# A fitted model's guesses for materials that may not exist (not first-principles results)

| crystal | symmetry | case | functional | remark | result |
|---|---|---|---|---|---|
| Si1−xGex (x = 0.84375)/Hg0.1875Zn0.8125S0.6875Se0.125Te0.1875 heterojunction on Si0.5Ge0.5(001) | - | - | ML-HSE06 with spin–orbit coupling | this method failed a lab check | hole barrier from the first layer into the second 1.1 eV |
| HfSr2BaO5 | Pmc2_1 | - | ML-DFT-HSE06 | - | predicted band gap 4.8 eV |
| glassy Sc-La-Si-Y-O (cation ratio Sc:La:Si:Y = 38:29:23:10) | - | - | ML-DFT-r2SCAN | a learned potential made the glass | formation energy -3.5 eV/atom |
| glassy Si-Ti-Sr-O (cation ratio Si:Ti:Sr = 64:32:4) | - | - | ML-r2SCAN with HSE06's shift | a learned potential made the glass; this method failed a lab check | predicted Tauc gap 4.7 eV |
| Mo2WO6 | P42/mnm | (211) surface | ML-r2SCAN+U | - | surface energy 1.5 J/m2 |
| Sr3Mo4As6W2Se36 | P-4m2 | - | ML-DFT-r2SCAN | - | electronic permittivity 7.0 |
| AcHf4TlTe2O16 | P21/c | - | ML-DFT-r2SCAN | - | predicted band gap 3.2 eV |
| Rh(001)/trigonal boria-structured B2O3(01−11) stack | - | - | ML-r2SCAN+rVV10 with HSE06 band edges | - | electron barrier 3.6 eV |